Compound; Space group; Functional; Result
Lu-Al compound Lu3Al; Pmmn, orthorhombic; ML-r2SCAN; unscreened intraband plasma energy 2.9 eV
BaNi2Te3O8Cl2; P2_1/c, monoclinic; ML-r²SCAN+U+rVV10; VB1–VB2 splitting in the spin channel of the VBM 0.01 eV
TaCoRh2; P4/mmm; ML-r2SCAN; spin polarisation of the current -33 %
hafnium diselenide (0001) on a lead chloride (001) substrate; -; ML-r²SCAN+rVV10; minimum distance across the interface d_min 3.4 Å
Cs4Co4TeSe7O32; P2_1, monoclinic; ML-r²SCAN+U shifted to the HSE06 gap; refractive index in the long-wavelength limit 1.8
LaMnCuSi2; I-4m2; ML-r2SCAN; magnetic moment 0.78 Bohr magnetons per atom
ErBiO2Se; Cmcm; ML-r2SCAN; E 112 GPa
Cs2Ge(CO)4I2; C2/c, monoclinic; ML-r²SCAN shifted to the HSE06 gap; photon energy at which the direct absorption coefficient reaches 10 μm⁻¹ 4.6 eV
CrGe3O6; Cmmm, orthorhombic; ML-r2SCAN; e⁻ polaron eff. mass 0.7 m₀
SrSi; P-62m; ML-r²SCAN shifted to the HSE06 gap; refractive index at 589 nm 3.8
SiAsTe3; R-3; ML-r²SCAN+rVV10; splitting of the top two valence bands 0.53 eV
Ti5Al; P-62m; ML-r2SCAN; daylight transmittance of a 10 nm film 19 %